Estimates for ideal, clean interfaces

- MoO2(001) (P42/mnm) on TmAu(100) (Pm-3m): estimated r²SCAN+rVV10 interfacial work of separation 3.7 J/m²
- I41md NbAs(001) on Pm-3m LiTl(111): estimated r²SCAN+rVV10 interfacial work of separation 2.3 J/m²
- P63/mmc AlTi4N3(0001) on Pm-3m YAg(110): estimated r²SCAN+rVV10 interfacial work of separation 3 J/m²
- RhSi(110) (P213) on Ca3SnO(110) (Pm-3m): estimated r²SCAN+rVV10 (remark: this method failed a lab check: work of separation) interfacial work of separation 2 J/m²
- Pm-3m SrMg(100) on I4/m Hf5Te4(110): estimated r²SCAN+rVV10 interfacial work of separation 1 J/m²
- Al(111)/GaPO4(01−12) stack: estimated r²SCAN+rVV10 (remark: this method failed a lab check: a work of adhesion's change between two substrates) interfacial work of separation 1.3 J/m²
- Ta5N6(0001) (P63/mcm) on Ti8C5(0001) (R-3m): estimated r²SCAN+rVV10 interfacial work of separation 2.8 J/m²
- Ti2O(0001) (P-3m1) on Cu(110) (Fm-3m): estimated r²SCAN+rVV10 interfacial work of separation 4.1 J/m²
- YSb(100) (Fm-3m) on Ag(110) (Fm-3m): estimated r²SCAN+rVV10 interfacial work of separation 1.3 J/m²
- V3Si(110) (Pm-3n) on VIr3(110) (Pm-3m): estimated r²SCAN+rVV10 interfacial work of separation 7 J/m²
- NbIr(101) (P4/mmm) on Cu(111) (Fm-3m): estimated r²SCAN+rVV10 interfacial work of separation 3.6 J/m²
- MoS2(0001) (P63/mmc) on La2Si2O7(011) (P21/c): estimated r²SCAN+rVV10 interfacial work of separation 0.3 J/m²
- Ni3Si(111) (Pm-3m) on In6WO12(0001) (R-3): estimated r²SCAN+rVV10 (remark: this method failed a lab check: work of separation) interfacial work of separation 1.3 J/m²
- CdTe(100) (F-43m) on Sr4P2O(001) (I4/mmm): estimated r²SCAN+rVV10 interfacial work of separation 0.8 J/m²
- ZnGa2O4(110) (Fd-3m) on NaHF2(01-12) (R-3m): estimated r²SCAN+rVV10 interfacial work of separation 1 J/m²
- Ru(0001) (P63/mmc) on La2O2S(0001) (P-3m1): estimated r²SCAN+rVV10 (remark: this method failed a lab check: work of separation) interfacial work of separation 1.4 J/m²
- Fm-3m VN(100) on I-4 Zr3Te(110): estimated r²SCAN+rVV10 interfacial work of separation 3.2 J/m²
- BaAg5(0001) (P6/mmm) on MoO2(100) (P21/c): estimated r²SCAN+rVV10 interfacial work of separation 1.4 J/m²
- NbAs(001) (I41md) on ZrO2(110) (Pca21): estimated r²SCAN+rVV10 (remark: this method failed a lab check: work of separation) interfacial work of separation 2.2 J/m²
- Ni3S2(21-31) (R32) on MgPd(110) (Pm-3m): estimated r²SCAN+rVV10 interfacial work of separation 1.6 J/m²
- TiSe2(0001) (P-3m1) on BeO2H2(101) (P212121): estimated r²SCAN+rVV10 (remark: this method failed a lab check: work of separation) interfacial work of separation 0.2 J/m²
- HoTl(110) (Pm-3m) on Sr3Ti2O7(001) (I4/mmm): estimated r²SCAN+rVV10 (remark: this method failed a lab check: work of separation) interfacial work of separation 1.3 J/m²
- P4/mbm Nb3B2(110) on Fm-3m Li2O(111): estimated r²SCAN+rVV10 (remark: this method failed a lab check: work of separation) interfacial work of separation 1.6 J/m²
- HoRh(111) (Pm-3m) on Nb3Te(111) (Pm-3n): estimated r²SCAN+rVV10 interfacial work of separation 3.7 J/m²